compound, functional, remark, estimated Tauc gap [eV]
non-crystalline Si0.41Al0.35Zr0.24O0.89N0.62, ML-r2SCAN with HSE06's shift, a learned potential made the glass; this method failed a lab check, 3.88